formula, method, remark, threshold shift [V]
a-SiO₂/a-HfO₂ interface with Pb–Ho oxide interlayer (cation ratio 75:25), ML-r2SCAN, a learned potential made the glass; this method failed a lab check; the HfO2 is largely crystalline, -0.776
"(Tc,Nb)Ox-inserted amorphous SiO₂/HfO₂ at a cation dose of 3.6×10¹⁴ cm⁻² (50% Tc, 50% Nb)", ML-r2SCAN, a learned potential made the glass; this method failed a lab check; the HfO2 is largely crystalline, -0.236